A fitted model's guesses (not simulated directly).

Calculations on Ag2MgSnO4 (space group I-4) (absolute temperature 300 K) with ML-r2SCAN+rVV10 yield a monoisotopic lattice thermal conductivity of 0.70 W/mK.
Calculations on PbYGa3O7 (space group Cmm2) with ML-r²SCAN yield a m_h of 3.7 m_e.
With ML-r²SCAN, we obtain for the Ca2NiCuAs2 (0001) surface (space group P-6m2) a work function φ of 1.73 eV.
With ML-r2SCAN with HSE06 band edges, we obtain for VIr on ZnTe(110) (remark: this method failed a lab check) a Schottky barrier height for electrons of 1.03 eV.
Calculations on glassy Sn0.66Ga0.19In0.15O1.83 with ML-r²SCAN (remark: a learned potential made the glass) yield a zero-frequency dielectric constant of 14.4.
Calculations on TaVSbTe6 (space group P2) with ML-r2SCAN+rVV10 yield a predicted E_g of 0.00 eV.
Calculations on CaZrO3 (calcium zirconate) (space group Pm-3m) with ML-r2SCANh yield a heat of formation of -3.41 eV/atom.
Calculations on Fe on 4H-SiC(000-1) with ML-r²SCAN yield a specific interface energy γ_i of 4.29 J/m².